Approximate values: calculated results with some random noise added.

When Ge on (001)-oriented Si0.25Ge0.75 with C occupying Ge or Si lattice sites at the interface (impurity sheet density 0.79×10¹⁴ cm⁻²) (remark: the alloy is an ordered stand-in) is treated with approximate r2SCAN, the shift of the band offsets (Ge less Si0.25Ge0.75) is about 0.01 eV.
Within approximate HSE06, the transition level below conduction band (0/-1) for the selenium–rhenium complex (Se_S–Re_Mo) in 2H-molybdenum disulphide comes to about -0.1 eV.
In the approximate LDA (Quantum ESPRESSO, on a learned potential's structure) description of the Ru(10-12) GB with O_i at site 1, the segregation energy per defect is about -2.28 eV.
In approximate HSE06, the partition energy (inside Ge less inside Si) associated with the Ge/Si(001) heterojunction with Cu incorporated interstitially at the interface (impurity sheet density 1.69×10¹⁴ cm⁻²) (remark: another sort of site lies lower) is about 0.4 eV.
In this work, the shift of the band offsets (In0.25Ga0.75N less GaN) for Sc replacing Ga or In at the interface of In0.25Ga0.75N grown on GaN(0001) (impurity sheet density 2.85×10¹⁴ cm⁻²) (remark: a nearly equal site gives another shift) at the approximate HSE06 level is about 0.14 eV.
If you need the top of the highest hop in which the guest moves for diffusion of the Al_Ti-V_Ti complex in anatase titanium dioxide (q = -5) (remark: The guest and the vacancy have formal charges of one sign, so they may repel, and be kept together only by the definition), approximate HSE06 gives 2.72 eV.
If approximate HSE06 is used for migration of the arsenic interstitial in ZnO (zinc oxide) (q = +3) (remark: In r2SCAN a form with the displaced host atom further from the guest, or the host further rearranged, lies up to 0.4 eV below the lowest compact form), the resulting migration barrier (within the (0 0 1) plane) is 0.84 eV.
